# Estimates from a network trained on simulations for materials that may not exist (not first-principles results)

Q: What does ML-r²SCAN+U give for Ba3CaFe2O9 (P6_3/mmc) (remark: without LO-TO splitting)?
A: The top zone-centre optical mode is 758 1/cm.

Task: estimate the ML-r2SCAN result for lutetium scandate (LuScO3) (P6_3cm) (remark: without LO-TO splitting).
Answer: top zone-centre optical mode 701 1/cm